crystal & space group & theory & density [g/cm³] \\
\hline
Sr$_2$Sn$_2$TeO$_{24}$S$_5$ & P1 & ML-r2SCANh & 3.7 \\
CuPt$_6$U & P4/mmm & ML-r2SCAN+rVV10 & 19 \\
YZr3N5 & Pbam & ML-DFT (r2SCAN) & 6.1 \\
HgLaNa & I4/mmm & ML-r2SCAN+rVV10 & 6.7 \\
tellurium trioxide & Fd-3m & ML-DFT (r2SCAN) & 5.2 \\
Cs2La4O4Te3 & I4/mmm & ML-DFT (r2SCAN) & 5.5 \\
MgZn$_2$V & Cmcm & ML-DFT (r2SCAN) & 5.5 \\
ScCe$_3$Rb$_4$S$_8$ & R-3m & ML-r2SCAN+rVV10 & 3.9 \\
BiZn$_2$Li & P-4m2 & ML-DFT (r2SCAN) & 7.0 \\
C$_{14}$H$_{10}$F$_6$N$_2$ & P-1 & ML-r2SCAN+rVV10 & 1.7 \\
Pt$_2$W$_2$Zr$_2$C$_3$ & P-3m1 & ML-DFT (r2SCAN) & 13 \\
Ga$_2$ZnBaS$_5$ & R-3c & ML-DFT (r2SCAN) & 3.8 \\